{"compound": "Ni(111)/litharge-type SnO(001)", "method": "ML-r2SCAN+rVV10 with HSE06 band edges", "Schottky barrier Φn [eV]": -0.21}
{"compound": "bismuth palladium vanadium oxide Bi15PdV16O64", "space_group": "Imm2", "method": "ML-r2SCANh", "remark": "without LO-TO splitting", "ω_max(Γ) [1/cm]": 998}